compound  symmetry  case  method  remark  result
amorphous MgO-Sc$_{2}$O$_{3}$-SiO$_{2}$ (molar ratio 61.9:29:9)  -  -  ML-r2SCAN  a learned potential made the glass  formation energy -3.2 eV/atom
Ca5MgTe6  C2/m  La on Ca's site, in the growth that favours it most  ML-r2SCAN+rVV10 with HSE06 band edges  further charges may be stable  defect formation energy with E$_{F}$ halfway between the VBM and CBM -0.3 eV
MoB$_{2}$O$_{6}$  #1  -  ML-DD-r2SCANH with spin-orbit coupling  -  predicted band gap E$_{g}$ 5.5 eV
amorphous ZrO$_{2}$-TiO$_{2}$-Bi$_{2}$O$_{3}$ (molar ratio 59.3:34.9:5.8)  -  -  ML-r2SCAN+rVV10  a learned potential made the glass  elastic modulus (E) 123 GPa
germanium  #139  dilute Zn solute  ML-r2SCAN  -  solution enthalpy referenced to the pure solute element 0.4 eV
NbAgTl$_{2}$Te$_{4}$  #70  -  ML-r2SCAN+rVV10  -  hole mass 0.7 m0
orthorhombic Sr$_{2}$PdO$_{3}$(001)/cubic K$_{2}$SnCl$_{6}$(110) interface  -  -  ML-r2SCAN+rVV10  this method failed a lab check  ideal work of separation 0.5 J m-2
MgBe4Te5  I-4m2  (101) surface, from the bulk band edges  ML-r2SCAN+rVV10  -  valence band maximum below the vacuum level 5.5 eV
Nb2GaAg2O5  P4/mmm  -  ML-r2SCAN  -  electron-phonon resistivity at 300 K 22 micro-ohm cm
SrCaNb2O7  Immm  -  ML-r2SCAN  -  static dielectric constant κ 86
Mg$_{5}$ZrCa$_{2}$  #139  -  ML-r2SCAN  -  formation energy per atom 0.0 eV/atom
SrPd2SnBi  P4/nmm  -  ML-r2SCAN  -  predicted band gap E$_{g}$ 0.0 eV
Nb$_{15}$MnInBa$_{7}$O$_{48}$  #1  -  ML-r2SCAN  -  B$_{0}$ 99 GPa
PaBrCl$_{3}$  #12  -  ML-r2SCAN+rVV10  -  hole mass 39 m0
bismuth(III) sulfate  #148  -  ML-HSE06  -  predicted band gap E$_{g}$ 5.9 eV
amorphous Sn17Se83  -  -  ML-r2SCAN  a learned potential made the glass  zero-frequency dielectric constant 11
Ta$_{2}$Zr$_{4}$BeBr$_{12}$(100) slab  #2  -  ML-r2SCAN+rVV10  -  surface energy σ 0.2 J m-2
amorphous W34Zn30Zr20Ge16 oxide  -  -  ML-r2SCAN+rVV10  a learned potential made the glass  elastic modulus (E) 63 GPa
NbC(100)/1L-phosphorene contact  -  -  ML-r2SCAN+rVV10  -  energy per unit area to separate the interface into unrelaxed slabs 0.9 J m-2
Hf$_{4}$SiC$_{3}$(0001) slab  #166  -  ML-r2SCAN  -  surface energy σ 2.5 J m-2
Ga2Si2AsP3  C2  P vacancy  ML-HSE06  further charges may be stable  (+/0) charge transition level above the VBM 0.7 eV
amorphous Al$_{0.65}$Y$_{0.35}$O$_{0.6}$N$_{0.6}$  -  -  ML-r2SCAN+rVV10  a learned potential made the glass  gravimetric density 3.9 g cm⁻³
SrKBO$_{3}$  #12  -  ML-r2SCAN+rVV10  -  B$_{0}$ 68 GPa
double perovskite Ca$_{3}$WO$_{6}$(10$\bar{1}$)/cubic TiNiSn(110)  -  -  ML-r2SCAN+rVV10 with HSE06 band edges  -  valence band offset E$_{v}$(film) − E$_{v}$(substrate) -3.6 eV
Fm-3m NiSi2(111) on I-42m Cu2CdSiTe4(001)  -  -  ML-r2SCAN+rVV10 with HSE06 band edges  this method failed a lab check  Φ$_{Bn}$ 0.5 eV
GaAs–In$_{0.8125}$Ga$_{0.1875}$P heterointerface, (110) orientation, at the in-plane lattice constant of MgS  -  -  ML-HSE06 with spin–orbit coupling  this method failed a lab check  conduction band offset E$_{c}$(second layer) − E$_{c}$(first layer) -0.1 eV
monolayer ZrSe3 on Ag(100)  -  -  ML-r2SCAN+rVV10  -  energy per unit area to separate the interface into unrelaxed slabs 1.2 J m-2
Ti$_{3}$C$_{2}$Cl$_{2}$/1L-HfS$_{2}$ contact  -  -  ML-r2SCAN+rVV10 with HSE06 band edges  this method failed a lab check  Φ$_{Bn}$ 0.2 eV
HfSn7Ge2O20  P2/m  (001) surface  ML-r2SCAN  -  valence band maximum below the vacuum level 7.7 eV
chromium  #229  dilute As solute  ML-r2SCAN  -  solution enthalpy referenced to the pure solute element 0.5 eV
Ti3GeO8  C222  -  ML-HSE06  without LO-TO splitting  highest optical phonon frequency at Γ 838 cm^-1
KCa$_{12}$Si$_{4}$O$_{26}$Se$_{2}$F  #166  -  ML-r2SCAN  -  high-frequency dielectric constant 2.9